Machine-learning estimates, not calculations

{"formula": "rhombohedral magnesium titanate (0001) covered by orthorhombic scandium aluminate (110)", "xc": "ML-predicted r²SCAN+rVV10", "ideal work of separation [J/m^2]": 2.1}
{"formula": "P-3m1 HfTe2(0001) on I4/m Ga2Te5(100)", "xc": "ML-predicted r²SCAN+rVV10", "remark": "this method failed a lab check: work of separation", "ideal work of separation [J/m^2]": 0.2}